# Approximate values from a learned model for real and hypothetical materials

At the ML-r2SCAN+SOC level, strontium metaantimonate (space group P63/mcm, no. 193) shows a k-linear spin-splitting coefficient of the valence band of 0.0000 eV Å.
According to ML-r2SCAN+rVV10 shifted to the HSE06 gap, Th2HfO6 (thorium hafnium oxide) (space group Immm, no. 71) has a photon energy at which the direct absorption coefficient reaches 10 μm⁻¹ of 6.39 eV.
At the ML-r²SCAN level, MgAl6Co27Pd2 intermetallic (space group Immm, no. 71) shows an imaginary part of the interband dielectric function at 1 eV of 41.7.
According to ML-HSE06, Rb2KCrH6 (space group Fm-3m) has a R (below Eg) of 0.0621.
At the ML-r2SCAN+rVV10 level, Rb3ScI4Br2 (space group C2, no. 5) shows an electron DOS mass mde of 6.8 m0.
At the ML-r2SCAN+rVV10 and r2SCAN level, ordered Cd0.6Mg0.4Te0.2Se0.8 (space group R3m, no. 160) shows an Eb (electron polaron) of 15 meV.
At the ML-r2SCAN+rVV10 level, CsSCP (space group Pnma, no. 62) shows a phonon free energy at 298 K of -6 meV per atom.
According to ML-r²SCAN, Be3ZnGa3Ge2 (beryllium zinc gallium germanide) (space group P-62m, no. 189) has an absorptive part ε2 of the interband dielectric function averaged from 800 to 2500 nm of 59.2.